{"compound": "Ra3IrO6", "space_group": "C2/m", "system": "(101) surface, from the bulk band edges", "method": "ML-r2SCAN", "valence band maximum below the vacuum level [eV]": 3.9}